Learned estimates of DFT results for real and hypothetical materials (not first-principles results):

At the ML-r2SCAN+rVV10 with HSE06 band edges level, Cl on Se's site in Ge4TeSe3 (R3m) (remark: further charges may be stable) shows a transition level ε(+/0) measured from the VBM of 0.44 eV.
According to ML-DFT (r2SCAN), CaCo2GeC (110) (Cmcm) has a workfunction of 2.68 eV.
According to ML-DFT (r2SCAN), Al2NbPd9 (P4/mmm) has an E_form of -0.58 eV/atom.
At the ML-DFT (r2SCAN) level, amorphous (GeO2)0.49(TiO2)0.3(SiO2)0.21 (remark: a learned potential made the glass) shows an ε_s of 7.7.
According to an ML model of a dielectric-dependent hybrid with spin–orbit coupling, β-Al0.5In0.25Ga1.25O3/β-AlIn0.25Ga0.75O3 on β-Al1.5In0.5O3(−201) (remark: this method failed a lab check) has a valence band lineup (first layer measured from the second layer) of 0.21 eV.
According to ML-DFT (r2SCAN), Th2Zn3Si6Au6O28 (I41/a) (remark: without LO-TO splitting) has an ω_max(Γ) of 1003 1/cm.
According to ML-DFT (r2SCAN), Sb solute in Ru at 400 K has a GB segregation free energy of -0.82 eV.
According to ML-hybrid DFT (HSE06), BaN2CrO6 (R3) has a predicted energy band gap of 3.52 eV.
According to ML-r2SCAN, quasi-harmonic to first order, diboron trioxide (B2O3) (R-3c) has an average linear CTE at 300 K (r2SCAN) of 7.5 ppm/K.
According to ML-hybrid DFT (HSE06), a Mo vacancy in InMoO4(O2) (P21/c) (remark: further charges may be stable) has a transition level ε(+/0) measured from the VBM of 1.64 eV.
According to ML-r2SCAN+U, Ti and Sc on each other's sites in Lu3ScTi2O8 (P3m1) (charge: 0) has an antisite pair formation energy (nearby sites) of -0.08 eV.
At the ML-DFT (r2SCAN) level, amorphous (SnO2)0.63(Al2O3)0.158(Ga2O3)0.144(In2O3)0.068 (remark: a learned potential made the glass) shows an ε_s of 13.0.
According to an ML model of a dielectric-dependent hybrid with spin–orbit coupling, the β-Ga0.75Al1.25O3/β-Ga0.5Al1.5O3 heterojunction on β-AlIn0.25Ga0.75O3(010) (remark: this method failed a lab check) has a valence band lineup (first layer measured from the second layer) of 0.07 eV.
At the ML-r2SCAN+rVV10 level, a dilute Si solute in elemental lead (Pb) (R-3m) shows a solution energy relative to the elemental solute of 1.11 eV.
According to ML-DFT (r2SCAN), La2NbN2 (I4/mmm) has a modulus of rigidity (G) of 58 GPa.
At the ML-DFT (r2SCAN) level, AgZn2GaS4 (I-42m) shows an electronic part of the relative permittivity (ε_el) of 5.84.
At the ML-r2SCAN+rVV10 level, MnAsSe3F6 (C2/m) shows an electron effective mass of 1.44 m_0.
According to ML-DFT (r2SCAN), MgZrWS6 (P-31c) has an electron effective mass of 0.68 m_0.
At the ML-r2SCAN+rVV10 level, the InGaS3 bilayer (remark: this method failed a lab check) shows a work of adhesion of 0.259 J m⁻².
According to ML-DFT (r2SCAN), Ta4Ga2C (C2/m) has an unscreened plasma frequency ω_p from the r²SCAN functional of 4.12 eV.
At the ML-DFT (r2SCAN) level, Pr2O(TeO3)2 (P42/ncm) shows a modulus of rigidity (G) of 42.0 GPa.
At the ML-r2SCAN+rVV10 level, amorphous Zr23Si37N40 (mass density 2.854 g cm⁻³) (remark: a learned potential made the glass) shows a ΔE_form of -1.03 eV/atom.
According to ML-HSE06 with spin–orbit coupling, the Al0.5Ga0.5As0.625Sb0.375/AlSb0.75As0.25 heterojunction on InAs(001) (remark: this method failed a lab check) has a valence band lineup (first layer measured from the second layer) of 0.17 eV.
According to ML-r2SCAN+rVV10, amorphous Ta37P27La20Y16 oxide (remark: a learned potential made the glass) has a ΔE_form of -3.21 eV/atom.